# Learned estimates of DFT results for known or invented materials

CrIrNiRh (Pmm2)
functional: ML-r2SCAN
product of resistivity and electron mean free path along the least favourable axis: 9.5 ×10⁻¹⁶ Ω m²

AgAu3Sn3 (P63/m)
functional: ML-r2SCAN
product of resistivity and electron mean free path along the least favourable axis: 18.4 ×10⁻¹⁶ Ω m²

Ag4Sc3 (I4/mmm)
functional: ML-r2SCAN
product of resistivity and electron mean free path along the least favourable axis: 44.0 ×10⁻¹⁶ Ω m²

GePd2Pt5 (Pbam)
functional: ML-r2SCAN
product of resistivity and electron mean free path along the least favourable axis: 15.3 ×10⁻¹⁶ Ω m²

C7Hf4Mo4N (P63mc)
functional: ML-r²SCAN+rVV10
product of resistivity and electron mean free path along the least favourable axis: 65 ×10⁻¹⁶ Ω m²

Al14Pd32Ta3Zr9 (P4mm)
functional: ML-r2SCAN
product of resistivity and electron mean free path along the least favourable axis: 67 ×10⁻¹⁶ Ω m²

BaCoMgZr2 (P4/mmm)
functional: ML-r2SCAN
product of resistivity and electron mean free path along the least favourable axis: 29.2 ×10⁻¹⁶ Ω m²

In2Ni3Zr (P-3m1)
functional: ML-r2SCAN
product of resistivity and electron mean free path along the least favourable axis: 19.1 ×10⁻¹⁶ Ω m²

NS5 (P4/mmm)
functional: ML-r2SCAN
product of resistivity and electron mean free path along the least favourable axis: 185 ×10⁻¹⁶ Ω m²

Mg8CuAl2 (Immm)
functional: ML-r2SCAN
product of resistivity and electron mean free path along the least favourable axis: 16.6 ×10⁻¹⁶ Ω m²

Cu2EuSn2 (C2/m)
functional: ML-r2SCAN
product of resistivity and electron mean free path along the least favourable axis: 20.6 ×10⁻¹⁶ Ω m²

Pd7Po7Ti5Zr5 (P-3m1)
functional: ML-r2SCAN
product of resistivity and electron mean free path along the least favourable axis: 125 ×10⁻¹⁶ Ω m²

Pd6Pt6Sr (Immm)
functional: ML-r2SCAN
product of resistivity and electron mean free path along the least favourable axis: 14.2 ×10⁻¹⁶ Ω m²

MnMoP (Pnma)
functional: ML-r2SCAN
product of resistivity and electron mean free path along the least favourable axis: 27.9 ×10⁻¹⁶ Ω m²

Ni4P3Sr (P4/mmm)
functional: ML-r2SCAN
product of resistivity and electron mean free path along the least favourable axis: 33.4 ×10⁻¹⁶ Ω m²

Mg2Pt9Ga (P4/mmm)
functional: ML-r2SCAN
product of resistivity and electron mean free path along the least favourable axis: 11.0 ×10⁻¹⁶ Ω m²